Estimated by a model fitted to DFT

estimated r²SCAN+rVV10 run on FeNi3(111) [Pm-3m] grown on ZnTe(111)B [F-43m] (remark: this method failed a lab check: work of separation) finished: work of separation = 1.74 J/m²
estimated r²SCAN+rVV10 run on RuB2(001) [Pmmn] grown on Zr2InN(10-10) [P63/mmc] finished: work of separation = 2.25 J/m²
estimated r²SCAN+rVV10 run on ScSe(100) [Fm-3m] grown on Ho2O3(100) [Ia-3] (remark: this method failed a lab check: work of separation) finished: work of separation = 0.98 J/m²
estimated r²SCAN+rVV10 run on Cu(001) on RuB2(210) (ruthenium diboride structure) (remark: this method has passed no lab check, and failed one on pairs that react) finished: work of separation = 3.24 J/m²
estimated r²SCAN+rVV10 run on Pt(001) in contact with TiO2(101) (anatase type) (remark: this method failed a lab check: a work of adhesion's change between two substrates) finished: work of separation = 0.92 J/m²
estimated r²SCAN+rVV10 run on NbPd3(001) [I4/mmm] grown on Gd3NbO7(010) [Cmcm] (remark: this method failed a lab check: work of separation) finished: work of separation = 1.44 J/m²
estimated r²SCAN+rVV10 run on SrTa2O6(100) [Pnma] grown on Sb2S3(100) [Pnma] finished: work of separation = 0.56 J/m²
estimated r²SCAN+rVV10 run on Re(0001) in contact with fluorite-structured PbF2(111) (remark: this method failed a lab check: a work of adhesion's change between two substrates) finished: work of separation = 0.93 J/m²
estimated r²SCAN+rVV10 run on Imm2 Cu2GeTe3(010) on R-3m PdCoO2(0001) finished: work of separation = 2.51 J/m²
estimated r²SCAN+rVV10 run on Fm-3m TaN(100) on P4/mcc TaTe4(100) finished: work of separation = 1.04 J/m²
estimated r²SCAN+rVV10 run on V3B4(001) [Immm] grown on LaRh(010) [Cmcm] finished: work of separation = 2.84 J/m²
estimated r²SCAN+rVV10 run on Fm-3m YSb(100) on C2/m TaAs2(10-1) finished: work of separation = 0.98 J/m²
estimated r²SCAN+rVV10 run on TiSe(10-10) [P63/mmc] grown on NiSb(0001) [P63/mmc] finished: work of separation = 1.85 J/m²
estimated r²SCAN+rVV10 run on YB6(110) [Pm-3m] grown on BiInO3(100) [Pna21] (remark: this method failed a lab check: work of separation) finished: work of separation = 2.41 J/m²
estimated r²SCAN+rVV10 run on Ni2In3(10-10) [P-3m1] grown on TaN(100) [Fm-3m] finished: work of separation = 1.9 J/m²
estimated r²SCAN+rVV10 run on Fm-3m CoSi2(111) on P3121 IrGe4(0001) finished: work of separation = 3 J/m²
estimated r²SCAN+rVV10 run on Cd(0001) [P63/mmc] grown on ScB2(11-20) [P6/mmm] finished: work of separation = 1.83 J/m²
estimated r²SCAN+rVV10 run on RbLuSe2(10-14) [R-3m] grown on K2S(110) [Fm-3m] finished: work of separation = 0.43 J/m²
estimated r²SCAN+rVV10 run on F-43m GaAs(111)A on F-43m AlAs(111)A finished: work of separation = 1.68 J/m²
estimated r²SCAN+rVV10 run on FeB(110) [Pnma] grown on V3B2(110) [P4/mbm] finished: work of separation = 5.16 J/m²
estimated r²SCAN+rVV10 run on NbB(010) [Cmcm] grown on YRh2(110) [Fd-3m] finished: work of separation = 4.56 J/m²
estimated r²SCAN+rVV10 run on Fm-3m La(111) on Pm-3n Mo3Si(100) finished: work of separation = 3.18 J/m²
estimated r²SCAN+rVV10 run on Ti3AlC(100) [Pm-3m] grown on TaP(001) [I41md] finished: work of separation = 4.4 J/m²
estimated r²SCAN+rVV10 run on P63/mmc Os(0001) on Ima2 Ca2Al2O5(010) (remark: this method failed a lab check: work of separation) finished: work of separation = 1.59 J/m²
estimated r²SCAN+rVV10 run on PtGe2(110) [Pnnm] grown on InAs(100) [F-43m] (remark: this method failed a lab check: work of separation) finished: work of separation = 1.52 J/m²
estimated r²SCAN+rVV10 run on RhTe(10-11) [P63/mmc] grown on Pt3Te4(0001) [R-3m] finished: work of separation = 0.66 J/m²
estimated r²SCAN+rVV10 run on RbLuO2(0001) [R-3m] grown on C(111) [Fd-3m] finished: work of separation = 0.54 J/m²
estimated r²SCAN+rVV10 run on R-3m Pt2Te3(0001) on P-3m1 Pr2O2Se(0001) (remark: this method failed a lab check: work of separation) finished: work of separation = 0.63 J/m²
estimated r²SCAN+rVV10 run on P63/mmc WS2(0001) on R-3 MgPdF6(0001) finished: work of separation = 0.37 J/m²
estimated r²SCAN+rVV10 run on Pnnm InS(100) on I-42d CuInS2(110) finished: work of separation = 0.64 J/m²
estimated r²SCAN+rVV10 run on Ir(111) in contact with TiO2-terminated cubic perovskite-structured BaTiO3(001) (remark: this method failed a lab check: a work of adhesion's change between two substrates) finished: work of separation = 1.71 J/m²
estimated r²SCAN+rVV10 run on Pnnm CrB4(001) on Pnma SrCaSi(001) (remark: this method failed a lab check: work of separation) finished: work of separation = 2.22 J/m²